Estimated by a model fitted to DFT

1. Cu3Au(111) on BeO(11−20) (wurtzite structure): ML-estimated r²SCAN+rVV10 (remark: this method failed a lab check: a work of adhesion's change between two substrates) ideal work of separation (W_sep) 0.7 J m-2
2. cubic YH2(111)/monoclinic TaAs2(20-1): ML-estimated r²SCAN+rVV10 separation work 2.1 J m-2
3. cubic LaSe(100)/defect chalcopyrite ZnAl2Te4(100): ML-estimated r²SCAN+rVV10 (remark: this method failed a lab check: work of separation) separation work 0.7 J m-2
4. Fm-3m Cu(111) on Fm-3m TaC(100): ML-estimated r²SCAN+rVV10 separation work 2.4 J m-2
5. bcc Mo(110)/cubic PbS(100): ML-estimated r²SCAN+rVV10 (remark: this method failed a lab check: work of separation) separation work 2.6 J m-2
6. hexagonal CuS(0001)/cubic RbCl(110): ML-estimated r²SCAN+rVV10 (remark: this method failed a lab check: work of separation) separation work 0.4 J m-2
7. Y2Si2O7(110) with an Ag(001) overlayer: ML-estimated r²SCAN+rVV10 (remark: this method failed a lab check: a work of adhesion's change between two substrates) ideal work of separation (W_sep) 0.7 J m-2
8. Cmcm NiB(010) on I-42d CdSnAs2(110): ML-estimated r²SCAN+rVV10 (remark: this method failed a lab check: work of separation) separation work 1.3 J m-2
9. cubic LaPt2(100)/rock-salt CdO(100): ML-estimated r²SCAN+rVV10 (remark: this method failed a lab check: work of separation) separation work 1.9 J m-2
10. tetragonal HfH2(101)/cubic LaCd(100): ML-estimated r²SCAN+rVV10 separation work 1.7 J m-2
11. Pm-3m SrZrO3(100) on Fd-3m Ge(111): ML-estimated r²SCAN+rVV10 separation work 1 J m-2
12. C49-type TiSi2(111) with a Pt(111) overlayer: ML-estimated r²SCAN+rVV10 (remark: this method has passed no lab check, and failed one on pairs that react) ideal work of separation (W_sep) 4.2 J m-2